CuYS2 [R3m] / ML-r²SCAN and r²SCAN+rVV10 / optical permittivity ε_opt 7.43
CuAsF5 [Cc] / ML-r2SCAN / r2SCAN electronic dielectric constant 2.68
CsYSiS4 [No. 19] / ML-r2SCAN / r2SCAN electronic dielectric constant 4.21
Be2PdGeN4 [Pc] / ML-r2SCAN / r2SCAN electronic dielectric constant 7.87
InScO3 [R3c] / ML-HSE06 / optical permittivity ε_opt 4.05
Ge15OsO32 [C2] / ML-r2SCAN / r2SCAN electronic dielectric constant 4.24
Zr11SiO24 [No. 25] / ML-r²SCAN+U and HSE06 / optical permittivity ε_opt 4.55
CuNi2(PO4)2 [No. 2] / ML-r²SCAN and HSE06 / optical permittivity ε_opt 3.19
Tl2Rb3P3O10 [No. 15] / ML-HSE06 / optical permittivity ε_opt 2.71
Cu2Ti5O11 [No. 12] / ML-HSE06 / optical permittivity ε_opt 5.27
Ba10Nb6N4O35 [P4/m] / ML-r2SCAN / optical permittivity ε_opt 4.04
Bi15Sc16AlO48 [No. 146] / ML-HSE06 / optical permittivity ε_opt 4.95